La2Fe4AgGe3 [P-4m2] by ML-r²SCAN => ε2^inter(0.75 eV) 39.7
Bi4Ni3MgBa2 [P-4m2, tetragonal] by ML-r2SCAN+rVV10 => ε2^inter(0.75 eV) 29.8
GeGaCu [Pnma, orthorhombic] by ML-r²SCAN => ε2^inter(0.75 eV) 46.5
In2Ru [C2/c, monoclinic] by ML-r²SCAN => ε2^inter(0.75 eV) 21.6